Estimates from a network trained on simulations for real and hypothetical materials (not calculations).

Task: estimate the ML-r2SCAN and PBEsol+U result for Mo₃Cu₆Co₂InO₁₉ (Pnn2).
Answer: static dielectric constant 13.9

Task: estimate the ML-HSE06 result for Sn₂BaO₅ (C2/c).
Answer: static dielectric constant 13.2